Estimated by a model fitted to DFT

I4/mmm In(001) on Fddd TiSi2(111) | ML-r²SCAN+rVV10 | interface separation energy: 1.31 J m⁻²
Li(100) (Im-3m) deposited on Ca2GeO4(100) (Pnma) | ML-r²SCAN+rVV10 (remark: this method failed a lab check: work of separation) | interface separation energy: 1.08 J m⁻²
CdAs2(100) (I4_122) deposited on Ge2As2Te5(0001) (P-3m1) | ML-r²SCAN+rVV10 | interface separation energy: 0.48 J m⁻²
P-6m2 ZrTe(10-11) on P63/mmc V2AlC(0001) | ML-r²SCAN+rVV10 | interface separation energy: 3.44 J m⁻²
Pd(100) (Fm-3m) deposited on Sm2O2S(01-11) (P-3m1) | ML-r²SCAN+rVV10 (remark: this method failed a lab check: work of separation) | interface separation energy: 1.62 J m⁻²
Fd-3m ZnGa2O4(110) on P-4m2 AlInP2(112) [zincblende (110)] | ML-r²SCAN+rVV10 | interface separation energy: 1.71 J m⁻²
TaGe2(0001) (P6_222) deposited on C(111) (Fd-3m) | ML-r²SCAN+rVV10 (remark: this method failed a lab check: work of separation) | interface separation energy: 5.02 J m⁻²
V(100) (Im-3m) deposited on MnF2(110) (P4_2/mnm) | ML-r²SCAN+rVV10 (remark: this method failed a lab check: work of separation) | interface separation energy: 2.02 J m⁻²
CoGa3(001) (P4_2/mnm) deposited on SnO(001) (P4/nmm) | ML-r²SCAN+rVV10 (remark: this method failed a lab check: work of separation) | interface separation energy: 1.02 J m⁻²
TmAu(100) (Pm-3m) deposited on NbP(001) (I4_1md) | ML-r²SCAN+rVV10 | interface separation energy: 3.4 J m⁻²
I41/amd Sn(110) on P-4m2 InGaAs2(100) [zincblende (110)] | ML-r²SCAN+rVV10 (remark: this method failed a lab check: work of separation) | interface separation energy: 0.85 J m⁻²
Ca(111) in contact with β-gallia-type Al2O3(100) | ML-r²SCAN+rVV10 (remark: this method failed a lab check: a work of adhesion's change between two substrates) | work of interfacial separation per unit area: 0.45 J m⁻²
Pnnm PtGe2(010) on Fm-3m PbSe(110) | ML-r²SCAN+rVV10 (remark: this method failed a lab check: work of separation) | interface separation energy: 0.88 J m⁻²
SrBi2Ta2O9(100) (Cmc2_1) deposited on Cu3NbSe4(100) (P-43m) | ML-r²SCAN+rVV10 | interface separation energy: 0.64 J m⁻²
Ce(111) in contact with SnO2(110) | ML-r²SCAN+rVV10 (remark: this method failed a lab check: a work of adhesion's change between two substrates) | work of interfacial separation per unit area: 3.18 J m⁻²
P4/nmm PbClF(001) on Fd-3m ZnFe2O4(100) | ML-r²SCAN+rVV10 | interface separation energy: 1.06 J m⁻²
P63/mmc InGaO3(0001) on Pm-3m CsPbBr3(110) | ML-r²SCAN+rVV10 | interface separation energy: 0.55 J m⁻²
ZnGeP2(101) (I-42d) deposited on AlInN2(100) (Pmc2_1) [wurtzite (11-20)] | ML-r²SCAN+rVV10 | interface separation energy: 1.28 J m⁻²
YPd3(111) (Pm-3m) deposited on Sr3V2O8(0001) (R-3m) | ML-r²SCAN+rVV10 (remark: this method failed a lab check: work of separation) | interface separation energy: 1.61 J m⁻²
CsF(100) (Fm-3m) deposited on ZnS(110) (F-43m) | ML-r²SCAN+rVV10 | interface separation energy: 0.23 J m⁻²
TlF(100) (Pbcm) deposited on BeS(110) (F-43m) | ML-r²SCAN+rVV10 | interface separation energy: 0.24 J m⁻²
MgCu2(110) (Fd-3m) deposited on Mg2V2O7(010) (P-1) | ML-r²SCAN+rVV10 (remark: this method failed a lab check: work of separation) | interface separation energy: 1.16 J m⁻²
Mo5Si3(100) (I4/mcm) deposited on PdGa(100) (P2_13) | ML-r²SCAN+rVV10 | interface separation energy: 3.54 J m⁻²
CuS2(100) (Pa-3) deposited on BaZrO3(100) (Pm-3m) | ML-r²SCAN+rVV10 (remark: this method failed a lab check: work of separation) | interface separation energy: 0.74 J m⁻²
Ca(100) (Fm-3m) deposited on YbHg(100) (Pm-3m) | ML-r²SCAN+rVV10 | interface separation energy: 1.69 J m⁻²
La(111) on W2B(101) (CuAl2 structure) | ML-r²SCAN+rVV10 (remark: this method has passed no lab check, and failed one on pairs that react) | work of interfacial separation per unit area: 3.39 J m⁻²
Pm-3n V3Sn(111) on P63/mmc NbSe2(0001) | ML-r²SCAN+rVV10 | interface separation energy: 2.29 J m⁻²
Pd(100) (Fm-3m) deposited on Ta2C(0001) (P-3m1) | ML-r²SCAN+rVV10 | interface separation energy: 5.89 J m⁻²
Ba3GeO(010) (Pnma) deposited on BiGaO3(001) (Pcca) | ML-r²SCAN+rVV10 | interface separation energy: 1.1 J m⁻²
Sc2C(0001) (P-3m1) deposited on LuNbO4(010) (C2/c) | ML-r²SCAN+rVV10 (remark: this method failed a lab check: work of separation) | interface separation energy: 1.77 J m⁻²
V3Sn(100) (Pm-3n) deposited on Ti2AlC(0001) (P6_3/mmc) | ML-r²SCAN+rVV10 | interface separation energy: 3.93 J m⁻²
Ru7B3(0001) (P6_3mc) deposited on UO2F2(0001) (R-3m) | ML-r²SCAN+rVV10 (remark: this method failed a lab check: work of separation) | interface separation energy: 1.19 J m⁻²